ML estimates for possibly hypothetical materials (not first-principles results):

crystal	symmetry	system	theory	remark	result
Nb	Im-3m	dilute Rh solute	ML-r²SCAN	-	heat of solution from its element -1.41 eV
Sr2SnO4 (strontium orthostannate)	Cmce	vacancy-mediated Sn self-diffusion, ion charge: 2, path: the easiest	ML-HSE06 on a learned potential's paths	-	migration barrier 2.02 eV
MgO (100) covered by FeRh (110)	-	-	ML-r2SCAN+rVV10 with HSE06 band edges	this method failed a lab check	electron barrier 3.38 eV
In0.375Ga0.625As0.375Sb0.625/Al0.5625In0.4375As heterojunction on InP(001)	-	-	ML-HSE06 + SOC	this method failed a lab check	electron barrier from the first layer into the second 0.19 eV
HfTiAg8Te8	I4/mcm	-	ML-HSE	-	predicted band gap 1.09 eV
TlCaVO5	C2/c	(110)-oriented surface	ML-r2SCAN+rVV10	-	ionization potential 6.75 eV
Al0.3125Ga0.6875P0.8125Sb0.1875/AlP0.5As0.5 heterojunction on GaAs(110)	-	-	ML-HSE06 + SOC	this method failed a lab check	hole barrier from the first layer into the second 0.59 eV
CsYSnTe3	C2/c	-	ML-r2SCAN+rVV10	-	formation energy -1.19 eV per atom